compound  symmetry  case  method  result
CaRhAl11  C2/m  (11-1) surface  ML-r²SCAN  E_vac − E_F 4.0 eV
La2CP  P1, no. 1  -  ML-PBEsol  electrical resistivity at 300 K 146 μΩ cm
RbZnAgSe2  Cmme, no. 67  -  ML-r²SCAN+rVV10  conduction-band effective mass 0.3 mₑ
Cr3Ge/BP(001) interface  -  -  ML-r²SCAN  interfacial energy per unit area (γ_int) 2.0 J/m²